Estimates for ideal, clean interfaces

With ML-predicted r2SCAN+rVV10, we obtain for Nb(111) deposited on tetragonal PbTiO₃(100) (remark: this method failed a lab check: work of separation) a separation work of 2.8 J/m².
Calculations on AgAlS₂(101) deposited on Ge₃N₄(101̄0) with ML-predicted r2SCAN+rVV10 yield a separation work of 1.7 J/m².
With ML-predicted r2SCAN+rVV10, we obtain for Fe(110) on ZrO2(110) (polar orthorhombic hafnia structure) (remark: this method failed a lab check: a work of adhesion's change between two substrates) an ideal work of separation (W_sep) of 2.1 J/m².
With ML-predicted r2SCAN+rVV10, we obtain for MgB₄(001) deposited on BaHCl(001) a separation work of 0.6 J/m².
With ML-predicted r2SCAN+rVV10, we obtain for PtSi(100) deposited on LaYO₃(110) (remark: this method failed a lab check: work of separation) a separation work of 2.2 J/m².
Calculations on LiPb(112̄0) deposited on CdCN₂(112̄0) with ML-predicted r2SCAN+rVV10 (remark: this method failed a lab check: work of separation) yield a separation work of 1 J/m².
With ML-predicted r2SCAN+rVV10, we obtain for LiPb(101̄1) deposited on ZrH₂(112) a separation work of 1.6 J/m².
Calculations on Cr₃Si(100) deposited on orthorhombic perovskite BaTiO₃(100) with ML-predicted r2SCAN+rVV10 (remark: this method failed a lab check: work of separation) yield a separation work of 2.2 J/m².
With ML-predicted r2SCAN+rVV10, we obtain for Cs₂SnCl₆(110) deposited on RbDyS₂(0001) a separation work of 0.2 J/m².
With ML-predicted r2SCAN+rVV10, we obtain for HoTl(110) deposited on LiBr(100) (remark: this method failed a lab check: work of separation) a separation work of 0.4 J/m².
With ML-predicted r2SCAN+rVV10, we obtain for Zr(101̄0) deposited on MgPd(110) a separation work of 2.8 J/m².
Calculations on TiSi₂(001) (C49 structure) with a Ta(110) overlayer with ML-predicted r2SCAN+rVV10 (remark: this method has passed no lab check, and failed one on pairs that react) yield an ideal work of separation (W_sep) of 4.5 J/m².
Calculations on Co₂AlSi₂(0001) deposited on GdTaO₄(010) with ML-predicted r2SCAN+rVV10 (remark: this method failed a lab check: work of separation) yield a separation work of 1 J/m².
Calculations on cubic TaN(100) deposited on CrB(010) with ML-predicted r2SCAN+rVV10 yield a separation work of 3.7 J/m².
With ML-predicted r2SCAN+rVV10, we obtain for Gd₂BiO₂(001) deposited on cubic BN(100) (remark: this method failed a lab check: work of separation) a separation work of 3.1 J/m².
With ML-predicted r2SCAN+rVV10, we obtain for B-terminated Mo₂B(001) (CuAl2 type) with a Ta(110) overlayer (remark: this method has passed no lab check, and failed one on pairs that react) an ideal work of separation (W_sep) of 5.6 J/m².
With ML-predicted r2SCAN+rVV10, we obtain for tetragonal MoO₂(101) deposited on YScO₃(110) (remark: this method failed a lab check: work of separation) a separation work of 2.4 J/m².
Calculations on ZnSe(100) deposited on SrTiN₂(001) with ML-predicted r2SCAN+rVV10 yield a separation work of 1.2 J/m².
With ML-predicted r2SCAN+rVV10, we obtain for V(110) deposited on MgAl₂Se₄(0001) (remark: this method failed a lab check: work of separation) a separation work of 0.9 J/m².
With ML-predicted r2SCAN+rVV10, we obtain for Pm-3m HoRh(110) on R-3c AlF3(01-12) (remark: this method failed a lab check: work of separation) a separation work of 1 J/m².
With ML-predicted r2SCAN+rVV10, we obtain for W₂C(010) deposited on NiS(022̄1) a separation work of 3.3 J/m².
Calculations on Pm-3m YAg(110) on Pnma IrSi(101) with ML-predicted r2SCAN+rVV10 yield a separation work of 3 J/m².
With ML-predicted r2SCAN+rVV10, we obtain for Ir(100) deposited on Cu₂SnTe₃(010) a separation work of 2.6 J/m².
With ML-predicted r2SCAN+rVV10, we obtain for Pm-3n Nb3Sn(100) on P-6m2 TaN(11-20) a separation work of 4.6 J/m².